Machine-learning estimates, not calculations

Calculations on the Nb–As complex (Nb_Hf–As_O) in monoclinic HfO2 with ML-predicted HSE06 (remark: shallow levels aren't counted) yield a transition level ε(0/−1) measured down from the CBM of 1.53 eV.

Calculations on the Na–Se complex (Na_i–Se_O) in ordered Hf0.5Zr0.5O2 [Pc] (atomically ordered alloy) with ML-predicted HSE06 yield an association energy (positive = bound) for Se_O′′ + Na_i′ -> (Se_O-Na_i)′′′ of 0.48 eV.

Calculations on Mo on B's site next to Nb on B's site in cubic BAs [F-43m] with ML-predicted HSE06 yield an association energy (positive = bound) for Mo_B• + Nb_B• -> (Mo_B-Nb_B)•• of 0.06 eV.

Calculations on the Zr–Nb complex (Zr_i–Nb_Zr) in monoclinic ZrO2 with estimated HSE06 (remark: shallow levels aren't counted) yield a transition level ε(+4/+3) measured from the VBM of 2.95 eV.

With ML-estimated HSE06, we obtain for the Cu–Sb complex (Cu_i–Sb_Ga) in monoclinic Ga2O3 an association energy (positive = bound) for neutral defects of 0.34 eV.

With ML-estimated HSE06, we obtain for As on Sn's site next to Sr on Sn's site in alpha-SnO [P4/nmm] (remark: shallow levels aren't counted) a transition level ε(+1/−1) measured from the VBM of 0.45 eV.

With ML-predicted HSE06, we obtain for Se on P's site next to interstitial Cl in zinc-blende GaP [F-43m] an association energy (positive = bound) for neutral defects of 1.67 eV.

With ML-predicted HSE06, we obtain for interstitial S (S_i) diffusion in CaF2 [Fm-3m] (fluorite-type, charge state +2) a migration barrier of 1.53 eV.

With estimated r2SCAN, we obtain for interstitial Pt (Pt_i) diffusion in Si3N4 [P6_3/m] (β-phase, charge state +2) a migration barrier of 0.61 eV.

With surrogate HSE06, we obtain for Cl on C's site next to Pd on C's site in 3C-SiC [F-43m] an association energy (positive = bound) for Cl_C•• + Pd_C× -> (Cl_C-Pd_C)•• of 1.21 eV.

With ML-estimated HSE06, we obtain for P on Ti's site next to S on O's site in rutile TiO2 [P42/mnm] an association energy (positive = bound) for P_Ti• + S_O•••• -> (P_Ti-S_O)••••• of 0.91 eV.

With surrogate HSE06, we obtain for the Y–C complex (Y_Si–C_Si) in alpha-quartz SiO2 an association energy (positive = bound) for C_Si× + Y_Si′ -> (C_Si-Y_Si)′ of 1.08 eV.

Calculations on F on O's site next to P on In's site in bixbyite In2O3 [Ia-3] with surrogate HSE06 yield an association energy (positive = bound) for Fermi level at the conduction band minimum of 0.63 eV.

With ML-predicted HSE06, we obtain for the F–Mg complex (F_i–Mg_Al) in sapphire (Al2O3) (remark: shallow levels aren't counted) a transition level ε(+2/+1) measured from the VBM of 0.11 eV.

Calculations on the Ti–Be complex (Ti_Mo–Be_Mo) in molybdenite (MoS2) [P6_3/mmc] with surrogate HSE06 (remark: shallow levels aren't counted) yield a transition level ε(−2/−3) measured from the VBM of 1.19 eV.

With surrogate HSE06, we obtain for the Ni–In complex (Ni_i–In_Ge) in Ge an association energy (positive = bound) for In_Ge′ + Ni_i× -> (In_Ge-Ni_i)′ of 0.08 eV.